Properties predicted by machine learning for known or invented materials.

## Y5SiS5 (C2/m)
ML-r2SCAN meta-GGA results
imaginary part of the dielectric constant at a wavelength of 633 nm: 4.1